Estimates, from a fitted model

# ML-estimated lattice constant [nm]; ML-estimated fusion temperature [K]; ML-estimated total thermal conductivity [W/(cm K)]; ML-estimated bulk modulus [GPa]
NCd (Pm-3m, #221) 0.451 1015 0.086 102
Dy3Mn3Al2Si (P-62m, #189) 0.73 1471 0.0252 79
Pt3Sb2S2 (I213, #199) 0.85 1118 0.079 87
LiSe (P-6m2, #187) 0.413 931 0.0166 27.9
Sr3MnO4 (Fm-3m, #225) 0.69 2008 0.0320 101
NaCoAuO3 (P213, #198) 0.570 1143 0.0280 69
CoNi2 (P6/mmm, #191) 0.284 1657 1.33 189
TaSnNi2 (Fm-3m, #225) 0.615 1703 0.144 174
LaIr4Cu (P6/mmm, #191) 0.572 1992 0.137 197
Ta5InSb2 (I4/mcm, #140) 0.87 1971 0.072 165
Y5Al2Si (I4/mcm, #140) 0.91 1520 0.0187 61
Li17Cu3Ge6 (P31m, #157) 0.71 1027 0.188 40.0
Nd2NO2 (I4/mmm, #139) 0.404 1979 0.0304 133
Sr2NiO2Ag2S2 (I4/mmm, #139) 0.398 1507 0.0158 66
Ca0.5Ba0.5LaFeCuO5.49 (P4/mmm, #123) 0.390 1629 0.0362 122
NaEuFe4P4 (P4/mmm) 0.383 1459 0.0426 76
NbVAs (Im-3m) 0.603 2124 0.133 173
Mg3As (Pm-3m, #221) 0.483 1197 0.210 45.0
Mo3Pt3C (Fd-3m) 1.08 1862 0.101 318
Nd6Pd3S14 (P3, #143) 0.79 1680 0.0176 80
MnBiS (P213, #198) 0.604 1069 0.0195 41.8
Hf3Sb4 (I-43d, #220) 0.88 1894 0.0393 97
LaMgOSb (P4/nmm, #129) 0.429 1892 0.0341 66
RbGaSi2O6 (I41/acd, #142) 0.94 1510 0.0285 56